Estimates, from a fitted model

For each compound: ML-estimated total thermal conductivity [W/(cm K)]; ML-estimated incompressibility [GPa]
Gd2Yb2Y2Si6O21, 0.039 147
Zr0.4Ti0.6C0.87, 0.34 219
Sr10Yb3Cd6Bi6Sb6, 0.008 37.4
Co6.97Ni2.03S8, 0.063 110
Zr1.12Ir0.9506Rh0.0294Sb0.9, 0.074 158
RbReMoO6, 0.024 77
CsAg9Te5, 0.0019 41.4
Sb0.1As0.9Cl3, 0.0073 8.1
Gd3O4, 0.033 127
AgBiO2, 0.018 63
CeV4P12, 0.060 128
Nb0.6Ti0.4CoSn, 0.068 141
KLaGe2O6 (space group R-3c, No. 167), 0.023 84
Rb0.25K0.75F, 0.026 30.9
Zn0.6Be0.4Se, 0.059 75
Cs4Nb3Te9 (space group P2_1/c, No. 14), 0.0072 14.1